Machine-learned estimates follow: all values approximate what the named method would give, and none is a calculation or measurement. Some random noise has been added.

For the Nb(110)/SrO-ended SrTiO3(001) (cubic perovskite structure) boundary decorated with 3.3e14 C atoms per square centimetre (remark: not checked against measurements), we find the ML-predicted r2SCAN relaxed separation work to be 1.0 J/m².
The ML-predicted HSE06 result for the pair binding energy (neutral charge states, negative if unbound) of the first-neighbour pair formed by a single Sn atom replacing B and the Fe-on-B substitution in BAs (F-43m) is 0.4 eV.
The dopant segregation energy for the Au interstitial at the boundary between Si(110) and a film of Ti3Rh5 (remark: an idealized interface), according to ML-predicted r2SCAN, is about -3.2 eV.
Method: ML-predicted r2SCAN; property: dopant segregation energy (best interface site relative to the semiconductor interior, negative if the interface is preferred); structure: an extra Cr atom between lattice sites sitting between the IrSn film and the Si(001) surface (remark: an idealized interface); value: -1.7 eV.
Note that the ML-predicted r2SCAN+rVV10 work of separation after relaxation for Re(0001) bonded to PdSi(011) (MnP structure) with 11.5 B atoms per square nanometre in between (remark: this method has passed no lab check, and failed one on pairs that react) is 2.86 J/m².
